- Rb2Na2HfO4 (#64): ML-r2SCAN mean lattice thermal conductivity with one isotope of each element at 300 K by the Boltzmann equation in r2SCAN 1.35 W/(m K)
- AgInSnSe3 (#63), 300 K: ML-r2SCAN+rVV10 isotopically pure lattice thermal conductivity 0.69 W/(m K)
- C12H15Cl2O4P (#4): ML-r2SCAN mean lattice thermal conductivity with one isotope of each element at 300 K by the Boltzmann equation in r2SCAN 1.02 W/(m K)
- LaAgO2 (#194), 300 K: ML-r2SCAN isotopically pure lattice thermal conductivity 10.3 W/(m K)
- MgP2N4 (#148), 300 K: ML-r2SCAN isotopically pure lattice thermal conductivity 37 W/(m K)
- Pr3TbO6 (R-3), temperature: 300: ML-r2SCAN mean lattice thermal conductivity with one isotope of each element at 300 K by the Boltzmann equation in r2SCAN 9.1 W/(m K)
- Ca8Sn2Ru2O13 (#12), 300 K: ML-r2SCAN+U isotopically pure lattice thermal conductivity 4.7 W/(m K)
- H7C8ClO3 (P212121): ML-r2SCAN mean lattice thermal conductivity with one isotope of each element at 300 K by the Boltzmann equation in r2SCAN 1.14 W/(m K)